Estimated by a model fitted to DFT

zinc telluride (ZnTe), vacancy-assisted diffusion of substitutional boron on zinc sites, q = -1; ML-estimated r²SCAN; migration barrier 1.85 eV
BN (space group P63/mmc), Cd migration by the interstitial mechanism, hexagonal, charge 0; surrogate r²SCAN; migration barrier 0.07 eV
germanium (Ge), nitrogen-potassium pair (N_{Ge}–K_{i}); ML-predicted HSE06; binding energy (isolated defects minus complex) for N_{Ge}^- + K_{i}^+ ⇌ (N_{Ge}-K_{i})^0 1.01 eV
gallium(III) arsenide (GaAs), beryllium-hydrogen pair (Be_{Ga}–H_{i}); ML-predicted HSE06 (remark: shallow levels aren't counted); transition level (0/2−) below Ec 0.01 eV
cubic scandium(III) oxide, scandium-vacancy pair (ScO–VO); ML-predicted HSE06 (remark: shallow levels aren't counted); donor level (+/0) above Ev 4.25 eV
wurtzite beryllia, vacancy-assisted diffusion of substitutional carbon on oxygen sites, q = 0; ML-predicted r²SCAN; migration barrier 3.11 eV
bixbyite indium sesquioxide (space group No. 206), lithium-silicon pair (LiIn–SiIn); estimated HSE06; binding energy (isolated defects minus complex) for neutral defects 2.65 eV
monoclinic hafnium dioxide (space group No. 14), indium-yttrium pair (InHf–YHf); estimated HSE06 (remark: shallow levels aren't counted); donor level (+/0) above Ev 0.28 eV
4H-carborundum, vacancy-assisted diffusion of substitutional copper on silicon sites, q = -2; ML-estimated r²SCAN; migration barrier 3.24 eV
2H-molybdenum(IV) sulfide, aluminum-selenium pair (AlMo–SeS); ML-predicted HSE06 (remark: shallow levels aren't counted); double acceptor level (−/2−) above Ev 0.56 eV
indium gallium zinc oxide (InGaZnO4) (space group No. 10), lithium-zirconium pair (LiZn–ZrIn), ordered alloy; ML-estimated HSE06 (remark: shallow levels aren't counted); donor level (+/0) above Ev 0.27 eV
gallium(III) phosphide (GaP), fluorine-vacancy pair (FP–VP); surrogate HSE06; binding energy (isolated defects minus complex) for neutral defects 1.47 eV
monoclinic zirconium oxide, aluminum-tungsten pair (AlZr–WZr); ML-predicted HSE06 (remark: shallow levels aren't counted); double donor level (2+/+) above Ev 0.53 eV
zinc-blende AlAs (space group F-43m), Mn on Al's site next to Si on As's site; ML-predicted HSE06; binding energy (isolated defects minus complex) for Mn_{Al}^- + Si_{As}^- ⇌ (Mn_{Al}-Si_{As})^2- -0.47 eV
CaF2 (space group Fm-3m), Cu on Ca's site next to Mg on Ca's site; ML-predicted HSE06 (remark: shallow levels aren't counted); double donor level (2+/+) above Ev 0.74 eV
carbon (C) (space group No. 227), indium-chlorine pair (In_{C}–Cl_{i}); surrogate HSE06; binding energy (isolated defects minus complex) for In_{C}^- + Cl_{i}^- ⇌ (In_{C}-Cl_{i})^2- 0.39 eV
tungstenite (tungsten disulphide) (space group No. 194), yttrium-vacancy pair (YW–VW); surrogate HSE06 (remark: shallow levels aren't counted); triple acceptor level (2−/3−) above Ev 1.15 eV
α-quartz germanium oxide (space group No. 152), tellurium-vacancy pair (TeO–VO); surrogate HSE06; binding energy (isolated defects minus complex) for Te_{O}^2+ + Vac_{O}^2+ ⇌ (Te_{O}-Vac_{O})^4+ -0.41 eV
indium(III) phosphide (InP), fluorine-nitrogen pair (F_{P}–N_{i}); ML-HSE06; binding energy (isolated defects minus complex) for neutral defects 1.91 eV
β-trisilicon tetranitride, migration of the bromine interstitial, q = +3; ML-r²SCAN; migration barrier 0.46 eV
monoclinic gallia, arsenic-zirconium pair (AsGa–ZrGa); estimated HSE06; binding energy (isolated defects minus complex) for As_{Ga}^2+ + Zr_{Ga}^+ ⇌ (As_{Ga}-Zr_{Ga})^3+ -0.6 eV
zinc-blende Si0.5Ge0.5, calcium-silicon pair (Ca_{Si}–Si_{i}), ordered alloy; surrogate HSE06; binding energy (isolated defects minus complex) for Ca_{Si}^- + Si_{i}^2+ ⇌ (Ca_{Si}-Si_{i})^+ 1.5 eV
rhombohedral perovskite lanthanum aluminum oxide, hafnium-lithium pair (Hf_{La}–Li_{i}); surrogate HSE06; binding energy (isolated defects minus complex) for Hf_{La}^0 + Li_{i}^+ ⇌ (Hf_{La}-Li_{i})^+ 0.3 eV
ceria (CeO2) (space group Fm-3m), Cl on O's site next to Cl on O's site; surrogate HSE06; binding energy (isolated defects minus complex) for EF at midgap 0.24 eV